Calculated results with some random noise added

| Compound | System | Functional | Kinetic barrier to long-range diffusion (in all three dimensions) [eV] |
|---|---|---|---|
| Al2O3 | Ga_i(+1), corundum | approximate HSE06 | 1.78 |